Surrogate-model predictions

Crystal & Theory & Remark & Result \\
\hline
zircon-type YVO$_4$ (100) on top of rhombohedral Bi$_2$Se$_3$ (0001) & surrogate r²SCAN+rVV10 & - & separation work 0.28 J m-2 \\
orthorhombic PtGeSe (010) on top of cubic Cs$_2$GeF$_6$ (110) & surrogate r²SCAN+rVV10 & - & separation work 0.22 J m-2 \\
oP$_{10}$-CrB$_4$ (001) on top of α-Th (111) & surrogate r²SCAN+rVV10 & - & separation work 3.66 J m-2 \\
orthorhombic MoGe$_2$ (100) on top of monoclinic Pt$_5$Se$_4$ (001) & surrogate r²SCAN+rVV10 & - & separation work 1.42 J m-2 \\
Cd (0001)/TiAl-terminated Ti$_3$AlN (111) stack & surrogate r²SCAN+rVV10 & this method has passed no lab check, and failed one on pairs that react & ideal work of separation (W$_{sep}$) 2.18 J m-2 \\
P-3m1 PtTe2(0001) on Pm-3m Ni3Si(111) & surrogate r²SCAN+rVV10 & - & separation work 1.62 J m-2 \\
cubic MgAl$_2$O$_4$ (100) on top of tetragonal InGaAs$_2$ (100) [zincblende (110)] & surrogate r²SCAN+rVV10 & - & separation work 1.17 J m-2 \\
wolframite-type ZnWO$_4$ (010) on top of rhombohedral YOF (0001) & surrogate r²SCAN+rVV10 & - & separation work 0.64 J m-2 \\
cubic CuBr (100) on top of orthorhombic SrHfO$_3$ (010) & surrogate r²SCAN+rVV10 & - & separation work 0.93 J m-2 \\
B2 HoHg (110) on top of polar orthorhombic ZrO$_2$ (110) & surrogate r²SCAN+rVV10 & this method failed a lab check: work of separation & separation work 2.56 J m-2 \\
B2 TmTl (100) on top of cubic CsPbF$_3$ (100) & surrogate r²SCAN+rVV10 & this method failed a lab check: work of separation & separation work 2.23 J m-2 \\
I4/mmm Gd2BiO2(103) on R-3m KYS2(10-14) & surrogate r²SCAN+rVV10 & this method failed a lab check: work of separation & separation work 1.03 J m-2 \\
Pm-3m LaZn(110) on I4/mmm Tb2O2Te(103) & surrogate r²SCAN+rVV10 & this method failed a lab check: work of separation & separation work 1.43 J m-2 \\
monoclinic CuAl (10$\bar{1}$) on top of tetragonal Zr$_5$Te$_4$ (110) & surrogate r²SCAN+rVV10 & - & separation work 1.3 J m-2 \\
tetragonal MoSi$_2$ (001) on top of rhombohedral Bi (0001) & surrogate r²SCAN+rVV10 & - & separation work 0.79 J m-2 \\
tetragonal TaO$_2$ (100) on top of rhombohedral RbSmS$_2$ (10$\bar{1}$4) & surrogate r²SCAN+rVV10 & this method failed a lab check: work of separation & separation work 0.62 J m-2 \\
Fm-3m Rh(110) on Fd-3m LaRu2(111) & surrogate r²SCAN+rVV10 & - & separation work 3.79 J m-2 \\
R-3m KDyS2(0001) on Cmc21 BaZnF4(010) & surrogate r²SCAN+rVV10 & - & separation work 0.26 J m-2 \\
Im-3m V(100) on R-3m Pt2Te3(0001) & surrogate r²SCAN+rVV10 & - & separation work 1.92 J m-2 \\
tetragonal CrO$_2$ (100) on top of orthorhombic RuB$_2$ (100) & surrogate r²SCAN+rVV10 & - & separation work 2.63 J m-2 \\
CuZn (110)/VSi$_2$ (11$\bar{2}$1) stack & surrogate r²SCAN+rVV10 & this method has passed no lab check, and failed one on pairs that react & ideal work of separation (W$_{sep}$) 2.3 J m-2 \\
hexagonal ScB$_2$ (0001) on top of 4H SiC (0001)A & surrogate r²SCAN+rVV10 & this method failed a lab check: work of separation & separation work 4.76 J m-2 \\
hexagonal SrAg$_5$ (11$\bar{2}$1) on top of orthorhombic RuB$_2$ (001) & surrogate r²SCAN+rVV10 & - & separation work 2.49 J m-2 \\
CrB-type NiB (010) on top of orthorhombic Rh$_2$S$_3$ (001) & surrogate r²SCAN+rVV10 & this method failed a lab check: work of separation & separation work 1.76 J m-2 \\
Zn (0001)/LiYF$_4$ (112) stack & surrogate r²SCAN+rVV10 & this method failed a lab check: a work of adhesion's change between two substrates & ideal work of separation (W$_{sep}$) 0.27 J m-2 \\
D0a Cu$_3$Al (001) on top of cubic ThN (100) & surrogate r²SCAN+rVV10 & - & separation work 2.33 J m-2 \\
cubic TmAu (111) on top of hexagonal WC (11$\bar{2}$0) & surrogate r²SCAN+rVV10 & - & separation work 3.42 J m-2 \\
tetragonal GeO$_2$ (101) on top of tetragonal AgGaSe$_2$ (110) & surrogate r²SCAN+rVV10 & - & separation work 0.78 J m-2 \\
Be (0001)/N-terminated Ti$_3$AlN (111) stack & surrogate r²SCAN+rVV10 & this method has passed no lab check, and failed one on pairs that react & ideal work of separation (W$_{sep}$) 3.23 J m-2 \\
tetragonal Sn (101) on top of fcc Cu (100) & surrogate r²SCAN+rVV10 & - & separation work 2.13 J m-2 \\
CaF2-type NiSi$_2$ (110) on top of D03 Fe$_3$Si (100) & surrogate r²SCAN+rVV10 & - & separation work 3.83 J m-2 \\
tetragonal ZnP$_2$ (001) on top of scheelite HfGeO$_4$ (001) & surrogate r²SCAN+rVV10 & - & separation work 0.83 J m-2 \\